Formula, Method, Remark, Predicted band gap energy by the Tauc method [eV]
"amorphous hafnium aluminum zirconium oxide (Al/(Hf+Al+Zr) = 0.41, Zr/(Hf+Al+Zr) = 0.08)", ML-r2SCAN with HSE06's shift, a learned potential made the glass; this method failed a lab check, 5.6